Surrogate-model predictions

formula  method  remark  work of separation [J/m²]
Fm-3m Ag(111) on P42/mnm GeO2(101)  ML-predicted r2SCAN+rVV10  this method failed a lab check: work of separation  0.97
cubic YSb(100) on a cubic BaSnO3(100) substrate  ML-predicted r2SCAN+rVV10  this method failed a lab check: work of separation  1.5